Approximate values from a learned model for real and hypothetical materials.

formula, symmetry, case, theory, remark, result
(111)-oriented NdSeF surface, #129, from the bulk band edges, ML-hybrid DFT (HSE06), 4f levels left out, ionization energy 5.08 eV
La2Pt5Ga3, #72, -, ML-DFT (r2SCAN), -, formation energy -1.04 eV/atom
Sc2Ti3Ni4CuSn4Sb, Imm2, -, ML-DFT (r2SCAN), -, bulk modulus 123 GPa
"SrSn0.5Hf0.5O3/SrHfO3 heterostructure, strained to PbSnO3 (001)", -, -, an ML model of a dielectric-dependent hybrid+SOC, this method failed a lab check, hole barrier from the first layer into the second -0.16 eV
Mn3VO2, #10, -, ML-DFT (r2SCAN), -, mean linear thermal expansion at 300 K 12.3 ppm/K
Rb4TeS, #8, -, ML-hybrid DFT (HSE06), -, electronic permittivity 3.17
monoclinic AlWO4(20-1)/cubic Gd2O3(110) stack, -, -, ML-r²SCAN+rVV10 with HSE06 band edges, 4f levels left out, valence offset (film less substrate) -0.01 eV
amorphous Ge48Sb18Te34, -, -, an ML model of a learned potential, -, density 5.45 g/cm³
SiBiTeAuSeO2, #6, -, ML-hybrid DFT (HSE06), -, predicted band gap 1.00 eV
amorphous Ge45In22Se14S19, -, -, ML-r²SCAN+rVV10, a learned potential made the glass, density 5.08 g/cm³
Sr2ZnO3, #62, substitutional C on the O site (C_O), ML-hybrid DFT (HSE06), further charges may be stable, transition level above valence band (+1/0) 2.13 eV
(10-12)-oriented NaSrSb surface, #194, -, ML-r²SCAN+rVV10, -, ionization energy 3.27 eV